Surrogate-model predictions

zinc-blende SiC, Te-on-Si substitution paired with As on the Si sublattice at nearest-neighbour distance / ML-HSE06 / binding energy (positive if they attract) (As_Si(+1) + Te_Si(+2) + e⁻ → As_Si–Te_Si(+2)): -0.58 eV
BAs (F-43m), interstitial Y carrying total charge +1, zinc-blende / estimated HSE06 / migration enthalpy: 2.53 eV
diamond (C), complex of Be at a C site and substitutional Sb on the C sublattice / ML-predicted HSE06 (remark: shallow levels aren't counted) / transition level above valence band (0/-1): 2.79 eV
BeO, diffusing Br interstitials in the -1 charge state, wurtzite / ML-predicted r2SCAN / migration barrier: 1.82 eV